Estimates, from a fitted model

For each compound: ML-estimated thermal conductivity [W/mK]; ML-estimated Debye temperature [K]; ML-estimated ΔH_f [eV per atom]; ML-estimated bulk modulus [GPa]; ML-estimated melting point [K]
Co8Nb8Si15Zn2 | 9, 552, -0.58, 190, 1795
Ba0.1Sr0.9SnO3 | 3.5, 514, -2.61, 165, 2118
La0.75Lu0.25ZnB5O10 | 4.2, 628, -2.84, 150, 1382
R3 BaAl2GeTe6 | 0.58, 172, -0.76, 24.2, 1070
SmNiTeO | 3.5, 226, -1.94, 80, 1686
SrGa2SnSe6 | 0.65, 204, -0.98, 35.3, 1128
CdFe4Sb12 | 1.8, 290, -0.08, 95, 1039
RbLi6Cd4N5 | 3.6, 391, -0.27, 70, 1128